# Estimates from a network trained on simulations for real and hypothetical materials

crystal, theory, remark, predicted bandgap energy with band tails omitted [eV]
a-Ge20As22Se7S51, ML-r2SCAN+D3, a learned potential made the glass, 2.07
amorphous As31Sb20Se49, ML-r2SCAN+D3, a learned potential made the glass, 1.49
amorphous Ge34Sb25Se18S23, ML-DFT-HSE06, a learned potential made the glass, 1.59
a-Ge21Si19Se60, ML-DFT-HSE06, a learned potential made the glass, 2.44